Machine-learning estimates, not calculations

| crystal | symmetry | system | functional | binding energy (Fermi level at the host's own trapped hole's level, positive means attraction) [eV] |
|---|---|---|---|---|
| HfO2 | Pca2_1 | complex formed by substitutional Lu on the Hf site and a Be interstitial | ML-HSE06 | 0.11 |